None of the values below was calculated or measured; each is a machine-learned estimate of what the named method would yield. Some random noise has been added.

Surrogate r2SCAN+rVV10 | the Pt(111)/Al2O3(0001) (corundum structure) interface with B at a dose of 2.6e14 cm^-2 (remark: this method failed a lab check: a work of adhesion's change between two substrates) | interfacial work of separation | 2.31 J/m2
For a system consisting of the NiAl(110)/rock salt-type HfN(001) boundary decorated with 14.2 S atoms per square nanometre (remark: this method has passed no lab check, and failed one on pairs that react), the surrogate r2SCAN+rVV10 relaxed work of separation is 2.19 J/m².
The segregation energy (dopant energy at the best interface site minus that inside the semiconductor) that surrogate r2SCAN assigns to Sb substituting for Si sitting between the YCu5 (relaxed from COD 2106139) film and the Si(001) surface (remark: an idealized interface) is -0.9 eV.
Property: solute segregation energy (energy with the dopant at its preferred interface site less that with it in the semiconductor); system: Sc3Si5 (AlB2 type with ordered vacancies) on SiGe(110) with Al occupying one Si site at the interface (remark: an idealized interface); surrogate r2SCAN value: about -1.0 eV.
